A fitted model's guesses for materials that may not exist:

compound	space group	case	functional	remark	transition level above valence band (0/-1) [eV]
AgGe2AsS6	#15	missing S atom (V_{S})	ML-DD-RSH-CAM	further charges may be stable	1.89
MgP2	P43212	C on P's site	ML-r2SCAN with HSE06 band edges	further charges may be stable	1.02
Mg3TeO6	#148	Zr on the O site (Zr_{O})	ML-r2SCAN with HSE06 band edges	further charges may be stable	4.25
Cd2GeSiN4	#82	missing N atom (V_{N})	ML-DD-RSH-CAM	further charges may be stable	3.22
Ga2S3	#169	Cl on the S site (Cl_{S})	ML-HSE06	further charges may be stable	2.37
Li4UO5	#87	N on the O site (N_{O})	ML-r2SCAN with HSE06 band edges	further charges may be stable	1.69
Al4V2O9	#165	Al-on-vanadium antisite (Al_{V})	ML-HSE06	further charges may be stable	1.38
MgCdSe2	#160	missing Mg atom (V_{Mg})	ML-HSE06	further charges may be stable	0.97
Mg4Te3S	#31	N on the S site (N_{S})	ML-r2SCAN+rVV10 with HSE06 band edges	further charges may be stable	0.53
Cu2InAlTe4	#121	N on the Te site (N_{Te})	ML-DD-RSH-CAM	further charges may be stable	0.06
Sn3BN5	#10	missing Sn atom (V_{Sn})	ML-r2SCAN with HSE06 band edges	further charges may be stable	1.38
GaAlAs2	#160	Co on the Ga site (Co_{Ga})	ML-HSE06	further charges may be stable	0.08
MgZn4S5	#82	Li on the Mg site (Li_{Mg})	ML-HSE06	further charges may be stable	0.34
AgInW2O8	#13	Pt on the In site (Pt_{In})	ML-DD-RSH-CAM	further charges may be stable	3.18
Ge2OBr2	#36	Br interstitial (Br_{i})	ML-r2SCAN with HSE06 band edges	further charges may be stable	0.85
SrZn(CO3)F2	#176	missing O atom (V_{O})	ML-DD-RSH-CAM	further charges may be stable	8.43
BaAs2F12	#2	F interstitial (F_{i})	ML-r2SCAN+rVV10 with HSE06 band edges	further charges may be stable	3.38
KB4C2N3	#38	N-on-C antisite (N_{C})	ML-DD-RSH-CAM	further charges may be stable	3.53
Ca2HfO4	#55	Ge on the Hf site (Ge_{Hf})	ML-HSE06	further charges may be stable	4.38
BaSr4Te5	#12	Pr on the Ba site (Pr_{Ba})	ML-HSE06	further charges may be stable; 4f levels left out	2.62
AgInTeSe	#9	P on the Se site (P_{Se})	ML-HSE06	further charges may be stable	0.21
PtS2	#164	H on the S site (H_{S})	ML-HSE06	further charges may be stable	0.93
Sr2CaSiO5	#130	N on the O site (N_{O})	ML-r2SCAN with HSE06 band edges	further charges may be stable	1.75
YNbO4	#30	Nb interstitial (Nb_{i})	ML-r2SCAN with HSE06 band edges	further charges may be stable	4.30